Neural-network predictions

With ML-r2SCAN, we obtain for Co₂YSb₂ (I4/mmm) a lowest plasmon energy of 16.3 eV.

With ML-r2SCAN, we obtain for CuPd2Ge2 (I4/mmm) a lowest plasmon energy of 15.8 eV.

Calculations on AuGa₃Ba₂Si₄ (P4̄m2) with ML-r2SCAN yield a lowest plasmon energy of 12.7 eV.

Calculations on Zn₄RuTi₅ (P4/mmm) with ML-r2SCAN yield a lowest plasmon energy of 15.0 eV.

Calculations on As₅Al₅Zr (P6̄m2) with ML-r2SCAN yield a lowest plasmon energy of 17.2 eV.

With ML-r2SCAN, we obtain for Cd₅RuSc₆ (P4/mbm) a lowest plasmon energy of 11.9 eV.

With ML-r2SCAN, we obtain for Ir₂Ge₃ (P6₃/mmc) a lowest plasmon energy of 19.9 eV.

With ML-r2SCAN, we obtain for Ba2Au2Hf (C2/m) a lowest plasmon energy of 8.8 eV.

With ML-r2SCAN, we obtain for Co₄Ca₃Si₄N₃ (I4/mmm) a lowest plasmon energy of 16.1 eV.

With ML-r2SCAN, we obtain for Pt₁₂Mn₃Mo (P4/mmm) a lowest plasmon energy of 22.0 eV.

With ML-r2SCAN, we obtain for Ba₂GePdGa₆ (R3̄m) a lowest plasmon energy of 12.0 eV.

Calculations on SnZr₃Ca₃ (Cmcm) with ML-r2SCAN yield a lowest plasmon energy of 12.5 eV.

Calculations on Ga₃Cu₄YCa₂ (P4̄m2) with ML-r2SCAN yield a lowest plasmon energy of 13.0 eV.

Calculations on Y₂Cu₁₀Si₃Pd₁₅Rh₁₀ (I4/mcm) with ML-r2SCAN yield a lowest plasmon energy of 14.3 eV.

Calculations on NiV2Mo2 (Cmcm) with ML-r2SCAN yield a lowest plasmon energy of 11.8 eV.

Calculations on Y3Sc3Ni2Pt3Rh (P2) with ML-r2SCAN yield a lowest plasmon energy of 12.1 eV.

With ML-r2SCAN, we obtain for PdBa₂Sb₃ (Fmmm) a lowest plasmon energy of 10.7 eV.

Calculations on Y2Cu2Ga (C2/c) with ML-r2SCAN yield a lowest plasmon energy of 13.4 eV.

Calculations on Dy16Ga12Ag3Au (P-3m1) with ML-r2SCAN yield a lowest plasmon energy of 13.2 eV.

Calculations on Au₅Hg₁₈Sn₃Zn₁₆ (Immm) with ML-r2SCAN yield a lowest plasmon energy of 10.1 eV.

Calculations on Sr2Ni3CuN4 (P-4m2) with ML-r2SCAN yield a lowest plasmon energy of 11.0 eV.

Calculations on AuPd₂W (P3̄m1) with ML-r2SCAN yield a lowest plasmon energy of 15.0 eV.

With ML-r2SCAN, we obtain for ULi₂Se₃ (C2/m) a lowest plasmon energy of 15.2 eV.

Calculations on CaZr2Ni9 (R-3m) with ML-r2SCAN yield a lowest plasmon energy of 10.9 eV.